* CaCu2Ga in P6_3/mmc, no. 194, (10-10) facet: ML-RPBE adsorption energy of S by RPBE -2.28 eV
* amorphous As59Mg34Ti7 oxide: ML-DFT-r2SCAN (remark: a learned potential made the glass) predicted gap with tail states 3.28 eV
* glassy Se-As-Te-Sb (29 at.% As, 19 at.% Te and 6 at.% Sb, balance Se): ML-r2SCAN+D3 (remark: a learned potential made the glass) formation energy 0.00 eV/atom
* Lu2Zn in Pnma, (102) surface: ML-DFT-r2SCAN work function 3.37 eV
* Ca5LaFe7Sn3 in I4_1/a, no. 88: ML-DFT-r2SCAN shear modulus 28.0 GPa
* interface between amorphous In0.6Ho0.4O1.5 and GaN: ML-r2SCAN with hybrid band edges (remark: a learned potential made the glass; this method failed a lab check; 4f levels left out) electron barrier -0.83 eV
* AgAsS2 in Fd-3m, (100) surface: ML-DFT-r2SCAN adsorption energy of H by r2SCAN 0.33 eV
* PdAs2/ZnTe(001): ML-DFT-r2SCAN interface energy 0.95 J/m²
* TlYSeS in P6_3mc, no. 186: ML-r2SCAN+rVV10 predicted band gap 1.56 eV
* CsHoCdTe3 in Cmcm, Cs on Cd's site: ML-r2SCAN+rVV10 with HSE06 band edges (remark: further charges may be stable; 4f levels left out) transition level above valence band (+1/0) 0.40 eV
* glassy aluminum strontium germanium oxide (Al0.59Sr0.26Ge0.15O1.445): ML-DFT-HSE06 (remark: a learned potential made the glass) predicted gap with tail states 4.92 eV
* RbCs2P in Fm-3m, no. 225, (331) facet: ML-DFT-r2SCAN ionization energy 1.55 eV
* C13H17FO2 in C2: ML-r2SCAN+rVV10 mean electron mass 6.6 m_e
* Sb2Po2S in R-3m, no. 166, (01-18) facet: ML-r2SCAN+rVV10 work function 4.35 eV
* KLa5S8 in I-4, no. 82, Cu_K, under the most favorable growth conditions for the defect: ML-r2SCAN with HSE06 band edges (remark: further charges may be stable) formation energy with Fermi level in mid gap 0.89 eV
* Na6Sr2B4Mo3 in P-3m1, no. 164: ML-DFT-r2SCAN energy of formation -0.06 eV/atom
* Os2TiCo in Fm-3m, no. 225, (311) facet: ML-DFT-PBEsol surface energy 2.94 J/m2
* Sr2Re6S11 in R-3c, no. 167, (10-14) facet, from the bulk band edges: ML-DFT-HSE06 ionization energy 4.92 eV
* PbZr0.5Hf0.5O3/SrHfO3 on CaZr0.5Sn0.5O3(001): an ML model of a dielectric-dependent hybrid + SOC (remark: this method failed a lab check) electron barrier from the first layer into the second 1.98 eV
* Nb9Ga3Ge2 in I4/mcm, no. 140: ML-DFT-r2SCAN bulk modulus 179 GPa
* ErHP4O12 in P2_1/c, no. 14: ML-DFT-r2SCAN mean electron mass 0.53 m_e
* Ca2SnSb in Cmcm, no. 63: ML-r2SCAN+rVV10 shear modulus 22.2 GPa
* NiPdO3 in R3c: ML-r2SCAN+U shear modulus 91 GPa
* Y2AgIn2 in Pmc2_1, no. 26: ML-DFT-r2SCAN predicted band gap 0.00 eV